Machine-learning estimates, not calculations

When Si on the Hf sublattice and As at a site normally held by O side by side in monoclinic HfO2 is calculated with estimated HSE06, the complex binding energy for total charge +7 is 2.82 eV.

When Ge on Si's site next to O on Si's site in 4H-SiC is calculated with estimated HSE06, the fixed-charge binding energy (q = 0) is 0.24 eV.

We ran ML-estimated HSE06 on an extra Mn atom between lattice sites next to Na substituting for Al in alpha-Al2O3 and found that its pair binding energy at total charge +3 is 2.51 eV.